Estimates for ideal, clean interfaces

{"formula": "cubic Sc₃InN(100)/tetragonal FeF₂(001) interface", "xc": "ML-r2SCAN+rVV10", "remark": "this method failed a lab check: work of separation", "work of separation [J/m²]": 2.62}
{"formula": "cubic TiPtGe(110)/hexagonal CaIn₂P₂(101̄0) interface", "xc": "ML-r2SCAN+rVV10", "work of separation [J/m²]": 1.68}
{"formula": "Ni(111) on Ca-ended CaTiO3(010) (orthorhombic perovskite structure)", "xc": "ML-r2SCAN+rVV10", "remark": "this method failed a lab check: a work of adhesion's change between two substrates", "work of separation [J/m²]": 1.19}
{"formula": "I4/mmm ZrAl3(101) on Pm-3m BaMoO3(100)", "xc": "ML-r2SCAN+rVV10", "work of separation [J/m²]": 2.33}
{"formula": "cubic SrHg(110)/orthorhombic Sc₂Te₃(001) interface", "xc": "ML-r2SCAN+rVV10", "remark": "this method failed a lab check: work of separation", "work of separation [J/m²]": 1.13}
{"formula": "rhombohedral RbNdS₂(101̄4)/monoclinic As₂Se₃(010) interface", "xc": "ML-r2SCAN+rVV10", "work of separation [J/m²]": 0.37}
{"formula": "hexagonal Sc₅Ge₃(101̄0)/trigonal CaI₂(0001) interface", "xc": "ML-r2SCAN+rVV10", "remark": "this method failed a lab check: work of separation", "work of separation [J/m²]": 0.34}
{"formula": "cubic SrTiO₃(100)/perovskite CaSnO₃(100) interface", "xc": "ML-r2SCAN+rVV10", "work of separation [J/m²]": 1.36}
{"formula": "R-3c Ni3C(10-14) on Pm-3m YPt3(110)", "xc": "ML-r2SCAN+rVV10", "work of separation [J/m²]": 4.05}
{"formula": "Fm-3m BaS(100) on Pnma TcP3(100)", "xc": "ML-r2SCAN+rVV10", "work of separation [J/m²]": 0.51}
{"formula": "P4/nmm TaMoN(001) on Fd-3m Gd2Ti2O7(100)", "xc": "ML-r2SCAN+rVV10", "remark": "this method failed a lab check: work of separation", "work of separation [J/m²]": 1.6}
{"formula": "P-3m1 MgBe2N2(10-11) on Amm2 BaTiO3(010)", "xc": "ML-r2SCAN+rVV10", "work of separation [J/m²]": 0.8}
{"formula": "P-421c Pd4S(100) on P4/mmm PdHg(101)", "xc": "ML-r2SCAN+rVV10", "work of separation [J/m²]": 2.75}
{"formula": "film of Co(0001) on B-terminated aluminium diboride-structured ScB₂(112̄1)", "xc": "ML-r2SCAN+rVV10", "remark": "this method has passed no lab check, and failed one on pairs that react", "work of separation [J/m²]": 4.62}
{"formula": "cubic ZnSe(111)B/orthorhombic RuGa₂(001) interface", "xc": "ML-r2SCAN+rVV10", "work of separation [J/m²]": 1.16}
{"formula": "hexagonal Hf₅Ge₃(0001)/hexagonal Zr₅Si₃(0001) interface", "xc": "ML-r2SCAN+rVV10", "work of separation [J/m²]": 4.47}